Estimates, from a fitted model

For each compound: ML-estimated highest phonon frequency [cm⁻¹]; ML-estimated mean atomic volume [Å³]; ML-estimated enthalpy of formation [eV/atom]; ML-estimated Debye characteristic temperature [kelvin]; ML-estimated Knoop hardness [GPa]
Dy4YGa3O12, 720 13.19 -3.3 455 11.0
Ba2Zr6CoCl17, 360 24.9 -2.1 228 2.65
Na2Mn2S3O12, 1200 12.36 -1.9 427 2.54
Eu(FeSn3)4, 220 21.2 -0.15 256 3.11
BiSBr0.43Cl0.57, 310 25.8 -0.66 158 0.84
Sr0.4Pr2MnNi0.6Pb0.1O6, 660 12.10 -2.9 420 9.2
La0.26Ce0.74Sn3 (No. 221), 160 26.6 -0.61 204 1.19
CsGaH4, 1800 19.42 -0.25 161 1.03
Ti16H8Br2N2O2, 1300 11.52 -1.0 509 7.1
Ca0.94Ba0.06RuO3, 660 11.44 -2.1 484 11.8
CuS2Br (No. 14), 410 22.9 -0.28 211 1.55
InO, 500 17.51 -1.6 274 4.64
NbBiS4, 440 22.6 -0.69 215 1.82
Ga0.84In0.16P (No. 216), 380 21.1 -0.49 409 8.0
ZrAl18CoC9N8, 860 11.19 -0.9 761 13.5
KBiS2O8, 1200 13.82 -1.7 309 2.35
CuH4Sr2(ClS2)2, 2200 18.47 -1.2 265 1.94
Cs2LiInCl4.5Br1.5, 320 29.3 -1.9 168 0.89
Si4H, 1400 18.81 -0.01 472 6.7
BaSrMg0.7Be0.3As2, 390 28.7 -1.1 257 3.74
Cs2PtO2 (No. 164), 550 22.5 -1.2 185 2.71
ZnSe3F, 360 21.8 -0.77 214 1.81
SrZrF6, 610 16.00 -4.1 298 2.59
Hf0.5Zr0.5GeO4, 830 10.66 -2.9 559 12.5